# Output of a DFT surrogate for real and hypothetical materials

PtScSb (F-43m) by ML-r²SCAN => strongest infrared line 215 cm-1
CdH₂ (P4₂/mnm) by ML-r²SCAN => strongest infrared line 842 cm-1
Ba3GdGa6SbO17 (P2/c) by ML-r²SCAN => strongest infrared line 564 cm-1
Au₂RuGaSrO₈ (P1) by ML-r2SCAN and HSE06 => strongest infrared line 560 cm-1